Surrogate-model predictions

Crystal, Symmetry, System, Theory, Remark, Result
HfZrO4, Pc, "Y at a site normally held by Zr directly beside substitutional B on the Zr site, an ordered alloy", ML-estimated HSE06, -, binding energy (positive if they attract) (Fermi level at the conduction band's bottom) -0.19 eV
C, Fd-3m, Si_C-Sn_C complex, surrogate HSE06, shallow levels aren't counted, transition level above valence band (+1/0) 1.18 eV